Estimated by a model fitted to DFT

According to estimated HSE06, a complex of arsenic substituting for aluminum and substitutional titanium on the aluminum sublattice in wurtzite AlN (remark: shallow levels aren't counted) has a transition level above valence band (+1/0) of 3.45 eV.
At the surrogate HSE06 level, a nearest-neighbor pair of P at a N site and La on the Ga site in hexagonal GaN (remark: shallow levels aren't counted) shows an energy of the +2/+1 transition above the valence band top of 0.43 eV.
At the ML-HSE06 level, W on Ga's site next to a vacancy of Ga in zinc-blende GaAs (remark: shallow levels aren't counted) shows a transition level below conduction band (0/-1) of 0.57 eV.
According to estimated HSE06, the nearest-neighbour configuration of Si at a site normally held by Ge and substitutional Mg on the Ge site in diamond-cubic Ge in Fd-3m has a pair binding energy for a Fermi level at mid-gap of -0.03 eV.
According to estimated HSE06, the 1NN complex of the Se-on-Si substitution with Mo occupying one Si site in Si-I (remark: shallow levels aren't counted) has a E_C − ε(+2/+1) of 0.45 eV.
According to surrogate HSE06, In on Ti's site next to Mg on Ti's site in rutile TiO2 has an energy gain upon In_Ti(0) + Mg_Ti(0) → In_Ti–Mg_Ti(0) of 0.42 eV.
At the ML-estimated r2SCAN level, the -3 state of Fe on Zn moving with a neighbouring V_Zn in wurtzite ZnO shows an activation energy for migration of 0.97 eV.
At the surrogate HSE06 level, a nearest-neighbor pair of Lu replacing a Si atom and a Li_Si substitution in β-Si3N4 in P63/m shows a binding energy associated with Li_Si(-1) + Lu_Si(-1) → Li_Si–Lu_Si(-2) of 0.46 eV.
According to ML-predicted r2SCAN, Ru on interstitial sites in the +3 charge state in Al2O3 (θ-phase) has a kinetic barrier to long-range diffusion of 1.39 eV.
According to surrogate r2SCAN, migration of interstitial Ag in ZrSiO4 in I41/amd (zircon-type, charge +2) has a hopping barrier for long-range diffusion of 0.31 eV.
At the ML-HSE06 level, the S_O substitutional defect immediately neighbouring one F atom in place of a host O atom in α-quartz SiO2 (remark: shallow levels aren't counted) shows a transition level above valence band (+2/+1) of 0.49 eV.
At the surrogate HSE06 level, a F_i interstitial next to a Ni interstitial in CuAu-type InGaAs2 (an ordered alloy) shows a binding energy at E_F = the valence band's top of 0.47 eV.
According to ML-predicted HSE06, the Li_i-Mn_i pair in orthorhombic Si2N2O has a binding energy with the Fermi level at mid-gap of -0.01 eV.
According to ML-estimated HSE06, interstitial S with charge -2 in InP (zinc-blende) has a long-range migration barrier of 1.14 eV.
According to ML-r2SCAN, Re_Ag with a neighbouring V_Ag in fcc Ag has a diffusion barrier of 1 eV.
According to ML-estimated HSE06, the 1NN complex of one Si atom in place of a host B atom with the Re-on-B substitution in h-BN in P63/mmc has a fixed-charge binding energy for Re_B(0) + Si_B(0) → Re_B–Si_B(0) of 1.29 eV.